ML-r2SCAN+rVV10 gives amorphous Si60B30Pd10 oxynitride with 50% N (remark: a learned potential made the glass) a material density of 2.83 g/cm3.

ML-r2SCAN+rVV10 gives Si$_{25.9}$B$_{7.6}$W$_{2.7}$Al$_{1.9}$O$_{37.1}$N$_{24.7}$ glass (remark: a learned potential made the glass) a material density of 2.98 g/cm3.

ML-r2SCAN+rVV10 predicts that glassy Ca-Ge-La (21 at.% Ge and 18 at.% La, balance Ca) (remark: a learned potential made the glass) has a material density of 2.87 g/cm3.

ML-r2SCAN+rVV10 predicts that Ge-S-In glass (34 at.% S and 20 at.% In, balance Ge) (remark: a learned potential made the glass) has a material density of 4.74 g/cm3.

ML-r2SCAN+rVV10 predicts that Se-As-S glass (34 at.% As and 4 at.% S, balance Se) (remark: a learned potential made the glass) has a material density of 4.32 g/cm3.

ML-r2SCAN+rVV10 predicts that amorphous Ti61Sc26Ba13 oxide (remark: a learned potential made the glass) has a material density of 4.17 g/cm3.

ML-r2SCAN+rVV10 gives magnesium zirconium gallium tin oxide glass (Mg$_{0.57}$Zr$_{0.27}$Ga$_{0.12}$Sn$_{0.04}$O$_{1.37}$) (remark: a learned potential made the glass) a material density of 4.31 g/cm3.

ML-r2SCAN+rVV10 gives silicon zinc boron oxide glass (Si$_{0.62}$Zn$_{0.19}$B$_{0.19}$O$_{1.715}$) (remark: a learned potential made the glass) a material density of 2.57 g/cm3.